Estimates, from a fitted model

# ML-estimated characteristic Debye temperature [K]; ML-estimated bulk modulus K [gigapascals]; ML-estimated hardness [HV]; ML-estimated thermal conductivity k [W/(m K)]; ML-estimated volume per atom [Å³/atom]
HfAg$_2$Se$_3$, 163 49.0 123 0.409 23
Zr2Ni0.81Co0.19, 225 109 626 7.1 18.6
BiSi, 169 37.9 117 10.8 28
SnMoO$_3$F$_2$, 337 60 641 4.23 14.1
Ba2GeP2, 253 40.5 324 1.30 29
NaFe$_2$Se$_3$, 189 22.9 112 2.56 23
KNaSe0.5S0.5, 271 24.8 76 1.79 27
CaMg$_3$P$_4$, 438 60 416 2.73 20